Machine-learning estimates, not calculations

estimated r2SCAN+rVV10 gives Fm-3m NbN(100) on Fm-3m Li2Te(111) (remark: this method failed a lab check: work of separation) a work of separation W_sep of 0.68 J m⁻².

estimated r2SCAN+rVV10 predicts that Pbcn MgTe2O5(010) on P21/c CaTiSiO5(100) has a work of separation W_sep of 0.86 J m⁻².

estimated r2SCAN+rVV10 predicts that Mo₂N(001) with a Ta(110) overlayer (remark: this method has passed no lab check, and failed one on pairs that react) has a work of separation W_sep of 4.5 J m⁻².

estimated r2SCAN+rVV10 gives Pmn21 WTe2(001) on P63/mmc Hf(10-11) a work of separation W_sep of 1.67 J m⁻².

estimated r2SCAN+rVV10 gives YIr₂(111) with a ZrW₂(111) overlayer a work of separation W_sep of 6.25 J m⁻².

estimated r2SCAN+rVV10 gives ZnPdF₆(123̄2) with an Au(110) overlayer (remark: this method failed a lab check: work of separation) a work of separation W_sep of 1.08 J m⁻².

estimated r2SCAN+rVV10 gives Dy(101̄0) with a Li(110) overlayer a work of separation W_sep of 1.33 J m⁻².

estimated r2SCAN+rVV10 predicts that TiW(100) [bcc (100)] with a Ru₇B₃(101̄0) overlayer has a work of separation W_sep of 5.48 J m⁻².

estimated r2SCAN+rVV10 predicts that RbTmO₂(101̄4) with a Cr₂AlC(0001) overlayer (remark: this method failed a lab check: work of separation) has a work of separation W_sep of 1.44 J m⁻².

estimated r2SCAN+rVV10 predicts that Hf₂Ge(211) with a Cu(111) overlayer has a work of separation W_sep of 3.3 J m⁻².

estimated r2SCAN+rVV10 predicts that SrCuAs(112̄0) with an Au(100) overlayer (remark: this method failed a lab check: work of separation) has a work of separation W_sep of 1.8 J m⁻².

estimated r2SCAN+rVV10 gives Ca(110) with a SrPd₂(111) overlayer a work of separation W_sep of 1.81 J m⁻².